Estimates for ideal, clean interfaces

When P63/mmc Nb4AlC3(0001) on Fd-3m LaMg2(111) is calculated with ML-r2SCAN+rVV10, the work of separation is 3 J m⁻².

When Nb3Pt(111) (Pm-3n) on top of Sm(0001) (P6_3/mmc) is calculated with ML-r2SCAN+rVV10, the work of separation is 3.4 J m⁻².

We ran ML-r2SCAN+rVV10 on SiO2(100) (I-42d) on top of BaSe3(001) (P-42_1m) and found that its work of separation is 1.6 J m⁻².

We ran ML-r2SCAN+rVV10 on the Bi(0001)/rock salt-structured HfC(110) interface (remark: this method has passed no lab check, and failed one on pairs that react) and found that its work of separation is 1.8 J m⁻².

We ran ML-r2SCAN+rVV10 on Mo(110) (Im-3m) on top of Ag2BaGeS4(100) (I-42m) (remark: this method failed a lab check: work of separation) and found that its work of separation is 2.3 J m⁻².

We ran ML-r2SCAN+rVV10 on HfSi(210) (Pnma) on top of Y2Ti2O7(100) (Fd-3m) (remark: this method failed a lab check: work of separation) and found that its work of separation is 1.2 J m⁻².

When BAsO4(100) (I-4) on top of KBr(100) (Fm-3m) is calculated with ML-r2SCAN+rVV10, the work of separation is 0.2 J m⁻².

When Nb(100) (Im-3m) on top of Rb2P3(001) (Fmmm) is calculated with ML-r2SCAN+rVV10 (remark: this method failed a lab check: work of separation), the work of separation is 0.4 J m⁻².

When Cs(110) (Im-3m) on top of Co2Si(001) (Pnma) is calculated with ML-r2SCAN+rVV10, the work of separation is 1.1 J m⁻².

We ran ML-r2SCAN+rVV10 on ScN(100) (Fm-3m) on top of InGaSb2(100) (P-4m2) [zincblende (110)] and found that its work of separation is 0.5 J m⁻².

When Pd13Te3(100) (Fd-3m) on top of Ni3Se2(10-11) (R32) is calculated with ML-r2SCAN+rVV10, the work of separation is 1.9 J m⁻².

When Cs2S(100) (Pnma) on top of GeAsSe(001) (Pnna) is calculated with ML-r2SCAN+rVV10, the work of separation is 0.3 J m⁻².